Estimates, from a fitted model

ML-estimated band gap E_g [electron volts]:
CuN2Hf2O0.4S1.6 | 1.6
Mg2GeS4 | 3.2
Cs2Hg3Te4 | 1.8
K4PbSe3 | 1.9
Ba2NiRuO6 | 0.79
Y0.4Lu1.6O3 | 5.6
As1.8Cu0.2O3 | 2.6
Ca3Ga2TaO9 | 4.7